Estimates for ideal, clean interfaces

estimated r²SCAN+rVV10 predicts that Ia-3 La2O3(110)/P21/c Pb2O3(100) has an interfacial work of separation of 1.46 J/m².

estimated r²SCAN+rVV10 gives Fd-3m SrPd2(100)/Pnma Ba3GeO(010) (remark: this method failed a lab check: work of separation) an interfacial work of separation of 1.29 J/m².

estimated r²SCAN+rVV10 gives I-42d SiO2(110) on Pnna GeAsSe(001) an interfacial work of separation of 0.14 J/m².

estimated r²SCAN+rVV10 gives Pnma SrCaGe(001)/P42/mnm SnO2(100) an interfacial work of separation of 1.91 J/m².